Surrogate-model predictions

ML-r²SCAN+rVV10 gives PtTe(0001) [R-3m] covered by NbAs(103) [I4_1md] a W_sep of 0.8 J m-2. ML-r²SCAN+rVV10 gives the interface between Be(0001) and NiSi(011) (MnP type) (remark: this method has passed no lab check, and failed one on pairs that react) a W_sep of 2.7 J m-2. ML-r²SCAN+rVV10 gives CuAu3(111) [Pm-3m] covered by Yb(111) [Fm-3m] a W_sep of 2.8 J m-2. ML-r²SCAN+rVV10 predicts that BaSiF6(11-20) [R-3m] covered by Tl(0001) [P6_3/mmc] (remark: this method failed a lab check: work of separation) has a W_sep of 0.3 J m-2.